Machine-learning estimates, not calculations

1. Fddd BaAu2P4(001) on I41/amd TiO2(112): surrogate r2SCAN+rVV10 W_sep 0.48 J/m2
2. CoGe(100)/Cs2GeF6(110) interface: surrogate r2SCAN+rVV10 (remark: this method failed a lab check: work of separation) W_sep 0.37 J/m2
3. Pt2Ge3(100)/BeP2(11-1) interface: surrogate r2SCAN+rVV10 (remark: this method failed a lab check: work of separation) W_sep 1.77 J/m2
4. Fm-3m Ir(110) on P63mc CdS(10-10): surrogate r2SCAN+rVV10 (remark: this method failed a lab check: work of separation) W_sep 1.94 J/m2